| Crystal | Symmetry | System | Functional | Remark | Transition level above valence band (+1/0) [eV] |
|---|---|---|---|---|---|
| orthorhombic As2O5 | - | As-site Mo | ML-DD-RSH-CAM | further charges may be stable | 3.43 |
| MgCaGe2O6 | C2/c | Ge-site Sb | ML-HSE06 hybrid DFT | further charges may be stable | 3.57 |
| TlVO9S2 | P212121 | vanadium-site Mo | ML-r2SCAN with HSE06 band edges | further charges may be stable | 1.80 |
| FeCuO2 | R-3m | Fe-on-Cu antisite defect | ML-r2SCAN with HSE06 band edges | further charges may be stable | 1.23 |
| AlSr2GeP | P21/m | Sr-site La | ML-HSE06 hybrid DFT | further charges may be stable | 0.62 |
| Ti2In2O7 | C2/m | H in an interstitial position | ML-r2SCAN with HSE06 band edges | further charges may be stable | 4.04 |
| ordered Mg0.125Cd0.875O | P3m1 | interstitial O | ML-HSE06 hybrid DFT | further charges may be stable | 0.75 |
| Sr2GaTaO6 | I4/m | W on Ta's site | ML-HSE06 hybrid DFT | further charges may be stable | 3.84 |
| PtSe | P42/m | vacant Se site | ML-DD-RSH-CAM | further charges may be stable | 0.53 |
| MgZn2S3 | Imm2 | Sm on Mg's site | ML-DD-RSH-CAM | further charges may be stable; 4f levels left out | 4.04 |
| La3GaTe6 | Cmc21 | Te on La's site | ML-HSE06 hybrid DFT | further charges may be stable | 0.55 |
| GeS2 | P21/c | S-site Br | ML-r2SCAN+rVV10 with HSE06 band edges | further charges may be stable | 2.05 |